Values estimated by a neural network (not calculations).

Within ML-r²SCAN with hybrid band edges, the interface between Hf0.9Sr0.1O1.16N0.5 and Si3Ge (remark: a learned potential made the glass; this method failed a lab check) is found to have a conduction band discontinuity ΔE_c (positive if higher in Hf0.9Sr0.1O1.16N0.5) of 1.39 eV.
Within ML-DFT (r2SCAN), La12Cu5Al [Immm] is found to have an estimated band gap of 0.00 eV.
largely disordered Sc3V on amorphous ZrO2 was studied in ML-DFT (r2SCAN) (remark: a learned potential made the glass), where its ideal work of separation with unrelaxed surfaces equals 5.13 J/m2.
amorphous P71Al24Si5 oxynitride with 50% N was studied in ML-r²SCAN with HSE06's shift (remark: a learned potential made the glass; this method failed a lab check), where its estimated optical band gap (Tauc) equals 5.30 eV.
non-crystalline Sn0.5Hf0.32Zr0.1In0.08O1.96 was studied in ML-r²SCAN+rVV10 (remark: a learned potential made the glass), where its E_form equals -2.57 eV/atom.
Ga2PdInO6 [P1] was studied in ML-DFT (r2SCAN), where its conduction-band effective mass equals 2.52 m_0.
Within ML-DFT (r2SCAN), the SrPd2Ir(001) surface [Pmma] is found to have a WF of 2.51 eV.
A magnesium atom occupying a copper lattice site in YCuSe2 [C2/m] (defect formation energy minimized over growth conditions) was studied in ML-r²SCAN with HSE06 band edges (remark: further charges may be stable), where its formation energy with the Fermi level at midgap equals 1.21 eV.
Within an ML model of a dielectric-dependent hybrid + spin-orbit coupling, a β-Al0.75In0.5Ga0.75O3/β-Al0.25In0.25Ga1.5O3 heterostructure grown on β-Ga2O3(−201) (remark: this method failed a lab check) is found to have a valence band discontinuity ΔE_v (positive if higher in β-Al0.75In0.5Ga0.75O3) of 0.17 eV.
Within ML-DFT (r2SCAN), a neutral Li vacancy in Li6Mg2Sc6PtRh3 [R-3m] (Li-rich) is found to have a formation enthalpy of 0.54 eV.
InAg5 [P6/mmm] was studied in ML-DFT (PBEsol), where its electron-phonon resistivity at 300 K equals 5.7 micro-ohm cm.
Within ML-r²SCAN+rVV10 with HSE06 band edges, single-layer phosphorene supported on Pt(100) (remark: this method failed a lab check) is found to have an electron Schottky barrier of 0.28 eV.
Sr2BiNbO6 [Fm-3m] was studied in ML-r²SCAN+rVV10, where its bulk modulus K equals 144 GPa.
the W5S4(110) surface [I4/m] was studied in an ML model of the study of adsorption in HSE06 (starting from r²SCAN+rVV10's structures), where its CO adsorption energy (HSE06) equals -1.28 eV.
NaGa2AsTe2 [I-4m2] was studied in ML-GW (G0W0 from HSE06), where its estimated band gap equals 1.46 eV.
Within ML-r²SCAN+U, Zn2NiO4 [P4122] (for T = 300 K) is found to have a phonon thermal conductivity of the isotopically pure crystal of 16.7 W/mK.